# Output of a DFT surrogate for real and hypothetical materials

| Compound | Symmetry | Case | Method | Remark | Result |
|---|---|---|---|---|---|
| La12Co6In | Im-3 | (411) surface | ML-r²SCAN | - | work function φ 2.7 eV |
| amorphous Fe59Te41 oxynitride with 52% N | - | - | ML-r2SCAN+rVV10 | a learned potential made the glass | modulus of elasticity in tension 61 GPa |
| ZnAl2TiAs4 | I-42m, No. 121 | - | ML-DD-r2SCANH with spin-orbit coupling | - | estimated bandgap 1.6 eV |
| (211) ZrTc2 surface | Fd-3m, No. 227 | - | an ML model of the study of adsorption in HSE06+D4 (starting from r2SCAN's structures) | - | Cl* adsorption energy ΔE_ads (hybrid DFT, HSE06+D4) -2.8 eV |
| AgBi4Au3O8 | P-1, No. 2 | - | ML-r2SCAN, quasi-harmonic to first order | - | r²SCAN orientation-averaged coefficient of linear thermal expansion at room temperature 8 ×10⁻⁶ K⁻¹ |
| SrRbAuH3 | P63/mmc | - | ML-r²SCAN | - | effective mass of holes 1.2 m_e |
| ordered Mg0.2Zn0.3Hg0.5Se0.4S0.6 | R3m, No. 160 | - | ML-r²SCAN | - | electronic dielectric permittivity εel (r2SCAN meta-GGA) 7.4 |
| Ni2FeGe | P21, No. 4 | - | ML-r²SCAN | - | plasma frequency ωp 2.8 eV |
| Cs4Li2TmN11O5 | Pm, No. 6 | single Li ↔ Tm site swap, charge: 0 | ML-r²SCAN | - | antisite pair formation energy (nearby sites) 1.1 eV |
| Ca3GeO | Imma, No. 74 | O vacancy, in the growth that favours it most | ML-r2SCAN with HSE06 band edges | further charges may be stable | midgap formation energy 0.9 eV |
| face-centered cubic Mg | - | aluminum dissolved at low concentration | ML-r²SCAN | - | heat of solution ΔH_sol from the pure element -0.1 eV |
| amorphous Si68W32 oxynitride with 9% N | - | - | ML-r²SCAN | a learned potential made the glass | low-frequency dielectric constant 5.9 |
| amorphous Te88Al12 oxide | - | - | ML-r2SCAN+rVV10 | a learned potential made the glass | dens. 5.4 g/cm^3 |
| film of face-centered cubic Pd(100) on rhombohedral PdCoO2(01-12) | - | - | ML-r2SCAN+rVV10 | this method failed a lab check | work of separation 2.4 J/m^2 |
| Rb3La2Sc3V2S12 | P-1, No. 2 | - | ML-HSE06 | - | clamped-ion dielectric permittivity ε(∞) 5.2 |
| amorphous Al54As46 oxynitride with 30% N | - | - | ML-HSE06 | a learned potential made the glass | estimated band gap Eg including band-tail states 3.7 eV |